tetragonal CuAl$_2$(110)/cubic NaF(100) stack / ML-r2SCAN+rVV10 (remark: this method failed a lab check) / work of separation: 0.46 J/m²
orthorhombic Ba$_4$C$_{12}$Mg$_8$PrY$_7$ [I2$_1$2$_1$2$_1$] / ML-r2SCAN meta-GGA / plasma frequency: 1.35 eV
La4MgTi2 [R-3m] / ML-r2SCAN meta-GGA / formation energy: 0.11 eV per atom
triclinic BaO$_{12}$Sc$_2$Se$_4$ [P$\bar{1}$], native Ba interstitial, in the growth that favours it most / ML-r2SCAN with HSE06 band edges (remark: further charges may be stable) / formation energy with Fermi level in mid gap: 4.29 eV
LaBiO3 [P21], O migration by the vacancy mechanism, charge: -2, path: the easiest / ML-r2SCAN on a learned potential's paths / migration barrier: 0.50 eV
hexagonal ZrNi$_3$(0001)/W5Si3-type V$_5$Si$_3$(101) stack / ML-r2SCAN+rVV10 (remark: this method failed a lab check) / work of separation: 4.36 J/m²
O-terminated diamond(001) with a TiIr$_3$ overlayer / ML-r2SCAN with HSE06 band edges (remark: this method failed a lab check) / electron barrier: 3.34 eV
PbSiF [R-3m] / ML-r2SCAN meta-GGA / mean electron effective mass: 0.236 electron masses
Ta5CrMn6 [Immm] / ML-r2SCAN meta-GGA / bulk modulus: 247 GPa
tetragonal palladium silver telluride (Pd$_5$Ag$_2$Te) [I4mm] / ML-r2SCAN meta-GGA (remark: without LO-TO splitting) / highest zone-center phonon frequency: 202 cm⁻¹
Pm-3m Ba3SnO(111) on I-42d SiO2(110) / ML-r2SCAN+rVV10 with HSE06 band edges (remark: this method failed a lab check) / electron barrier: 1.97 eV
Si$_{0.8}$La$_{0.2}$O$_{1.16}$N$_{0.5}$ in contact with 4H-SiC / ML-r2SCAN with hybrid band edges (remark: a learned potential made the glass; this method failed a lab check) / electron barrier: 2.10 eV